According to ML-r²SCAN+rVV10, Al5BiP4(100) (space group Pna2_1) (from the bulk band edges) has an ionisation energy of 5.31 eV.

At the ML-r²SCAN level, BiAuF6(210) (space group P4_12_12) (from the bulk band edges) shows an ionisation energy of 8.51 eV.

At the ML-r²SCAN+rVV10 level, Pb2H4O6P2Sn2(20-1) (space group C2) (from the bulk band edges) shows an ionisation energy of 5.19 eV.

At the ML-r²SCAN+U level, Na(O2)F2(001) (space group P-1) (from the bulk band edges) shows an ionisation energy of 6.81 eV.

At the ML-r²SCAN+U level, C24H26N4Ni2O16(01-1) (space group P-1) (from the bulk band edges) shows an ionisation energy of 5.76 eV.

According to ML-r²SCAN, the (111) surface of LaYSc2O6 (space group Pmc21) (from the bulk band edges) has an ionisation energy of 6.13 eV.

At the ML-r²SCAN level, CsRbPtSe2(011) (space group Imm2) (from the bulk band edges) shows an ionisation energy of 2.88 eV.

According to ML-r²SCAN, the (11-2) surface of Ba3Al3N5 (space group C2/c) (from the bulk band edges) has an ionisation energy of 2.25 eV.